Machine-learning estimates for real and hypothetical materials (not calculations)

ML-r2SCAN meta-GGA run on yavapaiite-type BaHf(PO4)2, interchange of one Ba atom and one Hf atom, charge: 0 finished: swap energy ΔE_swap for two nearby atoms = 4.96 eV
ML-r2SCAN meta-GGA run on CuC5 in Pmn21, neutral Cu vacancy, Cu-rich finished: ΔEf = 0.51 eV
ML-r2SCAN meta-GGA run on Ca2Ti3Ga7Ge in C2/m finished: modulus of rigidity = 56 GPa
ML-r2SCAN meta-GGA run on Ca4Al9Si2Pd3 in P63/mmc finished: incompressibility = 83 GPa
ML-r²SCAN+rVV10 run on CaMg2Zn8Hg4Se10S5 in P2/c finished: effective mass (holes) = 0.87 m_e
ML-HSE06 hybrid DFT run on LiAuS in P21 finished: estimated energy gap = 2.61 eV
ML-r²SCAN+rVV10 run on Ga(010) contact to monolayer SnSe finished: rigid work of separation = 1.05 J m-2
ML-r²SCAN with HSE06's shift run on Si0.45Sb0.43S0.12 glass (remark: a learned potential made the glass; this method failed a lab check) finished: estimated optical band gap Eg from the Tauc plot = 0.52 eV
an ML model of a dielectric-dependent hybrid+SOC run on PbGeO3–NaSbO3 heterointerface, (001) orientation, at the in-plane lattice constant of NaNbO3 (remark: this method failed a lab check) finished: barrier height for electrons going from PbGeO3 to NaSbO3 = 1.02 eV
ML-HSE06 hybrid DFT run on CuB6PbO12 in P4/mmm, (110) facet, from the bulk band edges finished: valence band maximum below the vacuum level = 8.56 eV
ML-r²SCAN with hybrid band edges run on amorphous Ge0.9Sc0.1O1.95/Si heterojunction (remark: a learned potential made the glass; this method failed a lab check) finished: electron injection barrier = 0.65 eV
ML-r2SCAN meta-GGA run on Ca3PtSn3Rh2 in P-62m finished: incompressibility = 87 GPa
ML-r²SCAN+U+rVV10 run on cesium manganese tribromide in P63/mmc (remark: without LO-TO splitting) finished: ω_max(Γ) = 218 1/cm
ML-r²SCAN+rVV10 run on interface between Nb(110) and Ni2Si(101) (Co2Si type) (remark: this method failed a lab check) finished: ideal work of separation (W_sep) = 4.50 J m-2
ML-r2SCAN meta-GGA run on aluminum strontium oxynitride glass (Al0.79Sr0.21O0.168N0.818) (remark: a learned potential made the glass) finished: static dielectric constant = 11.2
ML-r2SCAN meta-GGA run on Pd in Fm-3m, dilute Ge solute finished: solution energy referenced to the solute's elemental chemical potential = -1.45 eV